Within ML-HSE06, Li_Hg in ordered Hg0.25Cd0.75Se (Pmn2_1) (remark: further charges may be stable) is found to have a trap level Et − Ev (0/-1) of 0.03 eV.
the AcY4Sb2Te3(001) surface (P-1) was studied in ML-r²SCAN+rVV10, where its specific surface energy equals 0.74 J m-2.
Within ML-r2SCAN, the (110) surface of GdIrTe (F-43m) is found to have a specific surface energy of 0.98 J m-2.
SrSe (Fm-3m) was studied in ML-r²SCAN+rVV10, where its average electron effective mass equals 0.38 m_0.
Within ML-r²SCAN+U+rVV10, Ba3Pd3S4O2 (Cmcm) is found to have a K0 of 61 GPa.
a TmN (100)/Ge (110) heterostructure, coincidence cell 2 was studied in ML-r²SCAN+rVV10 with HSE06 band edges (remark: 4f levels left out), where its hole barrier from TmN into Ge equals -0.80 eV.
Within ML-DD-RSH-CAM, H_O in Ga2O3 (C2/m) (remark: further charges may be stable) is found to have a trap level Et − Ev (0/-1) of 5.77 eV.
Within ML-vdW-DF-cx, Hf3La4 (R-3m) is found to have a ΔHf of 0.13 eV atom⁻¹.
The dilute limit of Zn doping in Ir (Fm-3m) was studied in ML-r2SCAN, where its dissolution energy from the elemental solute equals -0.20 eV.
Within ML-HSE06+D3, SrLi2GeS4 (I-42m) is found to have a ΔHf of -1.40 eV atom⁻¹.
a film of PtSb (10-10) on AlInAs2 (112) [zincblende (110)] was studied in ML-r²SCAN+rVV10 (remark: this method failed a lab check), where its interface separation energy equals 0.90 J m-2.
Within ML-r²SCAN+rVV10 with HSE06 band edges, an AlInP2 (100) [zincblende (110)]/hexagonal GaN (11-20) heterostructure is found to have a hole barrier from AlInP2 into GaN of 1.11 eV.
TaVIr2Ge2 (Pm) was studied in ML-r2SCAN, where its average electron effective mass equals 0.34 m_0.
Rb3AuO (Pm-3m) was studied in ML-r2SCAN, where its average electron effective mass equals 0.40 m_0.
Within ML-r2SCAN, MnAl5F18 (P-1) is found to have an average electron effective mass of 15.5 m_0.
NaTaO3/PbZr0.75Sn0.25O3 on LaAlO3(001) was studied in an ML model of a dielectric-dependent hybrid with spin–orbit coupling (remark: this method failed a lab check), where its electron barrier from NaTaO3 into PbZr0.75Sn0.25O3 equals -0.18 eV.
Pt(001) on Ti2N(111) (anti-rutile structure) was studied in ML-r²SCAN+rVV10 (remark: this method failed a lab check), where its work of interfacial separation per unit area equals 4.70 J m-2.
Sc6V14Mo3N21 (P-62m) was studied in ML-r2SCAN, where its estimated band-gap energy equals 0.00 eV.
Cs3PaSe4 (Cmmm) was studied in ML-r²SCAN+rVV10, where its mean linear CTE at 300 K equals 21.0 ppm/K.
BiCdGaS4 (Imma) was studied in ML-HSE06, where its estimated band-gap energy equals 0.56 eV.
amorphous germanium-tellurium-selenium (15 at.% Ge, 77 at.% Te and 8 at.% Se) was studied in ML-HSE06 (remark: a learned potential made the glass), where its estimated Eg excluding tail states equals 1.30 eV.
YIPtSi2 (I-4m2) was studied in ML-r2SCAN, where its K0 equals 61 GPa.
PtSbSe (P213) was studied in ML-PBEsol with spin–orbit coupling, where its electron-phonon resistivity at 300 K equals 52 μΩ cm.
Within ML-r²SCANh, Ba2V4Te3O18 (P1) is found to have a ΔHf of -2.24 eV atom⁻¹.